Compound, Space group, Functional, RPBE-calculated hydrogen adsorption energy ΔE_H* [eV]
Rb2NiSe3 (111) surface, C2/m, ML-RPBE, -0.03